Q: What does ML-DFT (r2SCAN) give for orthorhombic InAlW [No. 69]?
A: The estimated energy band gap is 0.00 eV.

Q: What does ML-DFT (r2SCAN) give for orthorhombic Ni6Ag2Ga [No. 69]?
A: The estimated energy band gap is 0.00 eV.

Q: What does ML-r2SCAN+rVV10 give for triclinic Ca6MnSn2Ge3Te8Se4 [No. 2]?
A: The estimated energy band gap is 0.84 eV.

Q: What does ML-DFT (r2SCAN) give for tetragonal La2Rh3PdAu4 [No. 115]?
A: The estimated energy band gap is 0.00 eV.